Output of a DFT surrogate for known or invented materials

an ML model of the study of adsorption in HSE06 (starting from r2SCAN's structures) gives the (001) surface of Mn11Ge8 (Pnma) a ΔE_ads(CO) at the HSE06 level of -1.57 eV. ML-r2SCAN gives SrNiIn2 (Cmcm) an orientation-averaged linear expansion coefficient α(300 K) of 16.8 ppm/°C. ML-r2SCAN predicts that the (100) surface of VSiP (C2/m, monoclinic) has a work function Φ of 4.88 eV. ML-PBEsol predicts that the (100) surface of Ir2CoFe (P2/m, monoclinic) has a specific surface energy of 2.69 J/m^2.